Machine-learning estimates, not calculations

We ran surrogate r2SCAN+rVV10 on I4₁/amd Sn(101) on a F4̄3m BAs(111)B substrate (remark: this method failed a lab check: work of separation) and found that its ideal work of separation (W_sep) is 1.64 J/m^2.
When Fm3̄m InTe(111) on a P6₃/mmc Ti₂AlC(0001) substrate is calculated with surrogate r2SCAN+rVV10, the ideal work of separation (W_sep) is 2.74 J/m^2.
We ran surrogate r2SCAN+rVV10 on I4₁md NbP(001) on a P6₃mc ZnO(101̄0) substrate (remark: this method failed a lab check: work of separation) and found that its ideal work of separation (W_sep) is 2.49 J/m^2.
When Pm3̄m FeNi₃(100) on a P4/mmm MnPt(001) substrate is calculated with surrogate r2SCAN+rVV10, the ideal work of separation (W_sep) is 4.67 J/m^2.
When P6̄2m TaN(112̄0) on a Fm3̄m Th(110) substrate is calculated with surrogate r2SCAN+rVV10, the ideal work of separation (W_sep) is 3.02 J/m^2.
We ran surrogate r2SCAN+rVV10 on P6₃/mmc Hf(101̄0) on an I4/mmm WSi₂(110) substrate and found that its ideal work of separation (W_sep) is 4.12 J/m^2.
We ran surrogate r2SCAN+rVV10 on P3̄1c Ti₃O(0001) on a Fm3̄m InTe(100) substrate and found that its ideal work of separation (W_sep) is 2.5 J/m^2.
We ran surrogate r2SCAN+rVV10 on I4/mmm La₂BiO₂(103) on an Im3̄m Na(110) substrate and found that its ideal work of separation (W_sep) is 0.66 J/m^2.
When Pm3̄m Na₃OCl(110) on a R3̄m KErTe₂(101̄4) substrate is calculated with surrogate r2SCAN+rVV10, the ideal work of separation (W_sep) is 0.7 J/m^2.
When I4̄2d MgGeP₂(100) on a Cmc2₁ Ge₂ON₂(100) substrate is calculated with surrogate r2SCAN+rVV10, the ideal work of separation (W_sep) is 2.62 J/m^2.
We ran surrogate r2SCAN+rVV10 on P-6m2 LiPd(0001) on Pm-3m UO3(110) (remark: this method failed a lab check: work of separation) and found that its ideal work of separation (W_sep) is 2.65 J/m^2.
We ran surrogate r2SCAN+rVV10 on Fm3̄m LaBi(100) on a P3̄m1 Sm₂O₂S(0001) substrate (remark: this method failed a lab check: work of separation) and found that its ideal work of separation (W_sep) is 0.91 J/m^2.
When Ti(0001) in contact with TiSi₂(001) (C54 type) is calculated with surrogate r2SCAN+rVV10 (remark: this method has passed no lab check, and failed one on pairs that react), the separation work is 4.15 J/m^2.
When P6₃/mmc Pm(0001) on a Fm3̄m ScN(100) substrate is calculated with surrogate r2SCAN+rVV10 (remark: this method failed a lab check: work of separation), the ideal work of separation (W_sep) is 1.72 J/m^2.
When C2/m NbSb₂(101̄) on a P4/nmm BaHI(001) substrate is calculated with surrogate r2SCAN+rVV10 (remark: this method failed a lab check: work of separation), the ideal work of separation (W_sep) is 0.29 J/m^2.
We ran surrogate r2SCAN+rVV10 on P4₂/mnm SnO₂(100) on a Pm3̄m Ca₃BiN(100) substrate and found that its ideal work of separation (W_sep) is 1.71 J/m^2.